Output of a DFT surrogate for known or invented materials

[ML-r²SCAN+rVV10, averaged at 300 K] InSnSbO6 (#163): average effective mass of holes = 4.6 m₀